Estimated by a model fitted to DFT

[ML-predicted r2SCAN+rVV10] R-3m HgIn(10-14) on R-3m RbSmO2(10-14) (remark: this method failed a lab check: work of separation): work of separation = 0.68 J/m²
[ML-predicted r2SCAN+rVV10] P4/mmm BaNb4O6(001) on Pa-3 RuSe2(100) (remark: this method failed a lab check: work of separation): work of separation = 1.13 J/m²
[ML-predicted r2SCAN+rVV10] Rh(001) bonded to Mg-ended cubic perovskite-structured KMgF₃(001) (remark: this method failed a lab check: a work of adhesion's change between two substrates): work of separation = 0.65 J/m²
[ML-predicted r2SCAN+rVV10] cubic NdSe(100)/hexagonal AuSn(10-11): work of separation = 1.5 J/m²
[ML-predicted r2SCAN+rVV10] Be(0001) bonded to andalusite-structured Al₂SiO₅(001) (remark: this method failed a lab check: a work of adhesion's change between two substrates): work of separation = 0.88 J/m²
[ML-predicted r2SCAN+rVV10] rhombohedral Ni₃S₂(01-12)/rhombohedral RbHoO₂(10-11) (remark: this method failed a lab check: work of separation): work of separation = 1.22 J/m²
[ML-predicted r2SCAN+rVV10] Pm-3m NdZn(111) on P-3m1 HfTe2(0001): work of separation = 1.48 J/m²
[ML-predicted r2SCAN+rVV10] orthorhombic Bi₂TeO₆(010)/orthorhombic La₃TaO₇(100): work of separation = 1.11 J/m²
[ML-predicted r2SCAN+rVV10] PbFCl-type NdSF(001)/cubic MgSe₂(100): work of separation = 0.6 J/m²
[ML-predicted r2SCAN+rVV10] Fm-3m LaMg3(111) on Pm-3m CoGa(111): work of separation = 3.43 J/m²
[ML-predicted r2SCAN+rVV10] R-3m KTbS2(10-14) on F-43m ZnTe(110): work of separation = 0.38 J/m²
[ML-predicted r2SCAN+rVV10] Ce(001) bonded to wolframite-structured MgWO₄(−111) (remark: this method failed a lab check: a work of adhesion's change between two substrates): work of separation = 2.17 J/m²